Machine-learning estimates, not calculations

With ML-predicted HSE06, we obtain for As on O's site next to Si on Hf's site in ferroelectric orthorhombic HfO2 (remark: shallow levels aren't counted) a +7/+5 thermodynamic level (from VBM) of 0.89 eV.